Estimates for ideal, clean interfaces

| compound | functional | remark | interfacial work of separation [J/m^2] |
|---|---|---|---|
| film of HfH₂ (101) [I4/mmm] on BaMg₂As₂ (0001) [P-3m1] | ML-estimated r2SCAN+rVV10 | this method failed a lab check: work of separation | 0.89 |